# Learned estimates of DFT results for known or invented materials (not first-principles results)

ML-r2SCAN predicts that the (100) RhPdZn<sub>2</sub> surface [P4/mmm] has a surface formation energy of 1.88 J/m².